formula	symmetry	method	longitudinal sound velocity vL [km/s]
Na3SbTe2	I4/mmm	ML-r2SCAN+rVV10	3.37
SrLa2F8	C2/m	ML-r²SCAN	4.81
BaCaPdPt	P3m1	ML-r²SCAN	3.12
Sr4CTaO8	Cmmm	ML-r2SCAN+U	5.70
BaMn4TlO7	P1	ML-r2SCAN+U	4.28
YMg3Pd12	P4/mmm	ML-r²SCAN	4.54
YGaPb	P63/mmc	ML-r²SCAN	3.62
Ti2NbMo3	Cmmm	ML-r²SCAN	5.16